ML estimates for real and hypothetical materials

P4/mmm MnPd(110) on P42/mnm SnO2(101), fit 3 by ML-r2SCAN+rVV10 (remark: this method failed a lab check) → ideal work of separation 2.25 J m⁻²
Fm-3m YSe(100)/I4/mmm Bi₂O₂Te(103) junction by ML-r2SCAN+rVV10 (remark: this method failed a lab check) → ideal work of separation 1.55 J m⁻²
Pm-3m AuZn(110) on R-3m NaTmS2(10-14) by ML-r2SCAN+rVV10 (remark: this method failed a lab check) → ideal work of separation 0.81 J m⁻²
P6₃/mmc Li₃As(0001)/Fm-3m Cu(110) junction, lattice match 4 by ML-r2SCAN+rVV10 (remark: this method failed a lab check) → ideal work of separation 1.59 J m⁻²